# Machine-learning estimates for known or invented materials (not calculations)

We ran ML-r2SCAN on Ni₇PdPt₂ (P6̄2c) and found that its formation energy from the elements is -0.01 eV atom⁻¹.

We ran ML-r2SCAN+rVV10 on PtSc₃Y₂ (Pm) and found that its formation energy from the elements is -0.49 eV atom⁻¹.

We ran ML-r2SCAN on Al₇Cd₄Zn (P3̄m1) and found that its formation energy from the elements is 0.09 eV atom⁻¹.

We ran ML-r2SCAN+rVV10 on hexagonal GdInO₃ and found that its formation energy from the elements is -2.85 eV atom⁻¹.

When Ca2CoAlO5 (Pnma) is calculated with ML-HSE06, the formation energy from the elements is -2.60 eV atom⁻¹.

When Nb6Hg2PbC3 (P63/mmc) is calculated with ML-r2SCAN, the formation energy from the elements is -0.38 eV atom⁻¹.

We ran ML-r2SCAN on BaH₆K₆Pd (P1) and found that its formation energy from the elements is -0.27 eV atom⁻¹.

When HfNiSi (Pnma) is calculated with ML-r2SCAN, the formation energy from the elements is -0.93 eV atom⁻¹.